Surrogate-model predictions

Formula; Method; Separation work [J m-2]
InTaO4(010) (P2/c)/NbBO4(110) (I41/amd) stack; surrogate r²SCAN+rVV10; 0.45